Estimated by a model fitted to DFT

formula & space group & case & method & remark & result \\
\hline
α-Al2O3 & - & first-neighbour pair formed by Fe occupying one Al site and Te substituting for O & estimated HSE06 & shallow levels aren't counted & +4/+3 ionization level above the VBM 0.39 eV \\
4H-SiC & P63mc & one F atom in an interstitial position immediately neighbouring the Au_Si substitutional defect & ML-predicted HSE06 & shallow levels aren't counted & E(+1/0) − E_VBM 0.36 eV \\
polar orthorhombic HfO2 & - & La on Hf's site next to a vacancy of Hf & ML-HSE06 & shallow levels aren't counted & transition level above valence band (0/-1) 1.11 eV \\
CuAu-I ordered InGaAs2 & P-4m2 & substitutional In on the As site with substitutional Ta on the In site as its nearest neighbour, an ordered alloy & estimated HSE06 & shallow levels aren't counted & position of the +1/0 level above the VBM 0.07 eV \\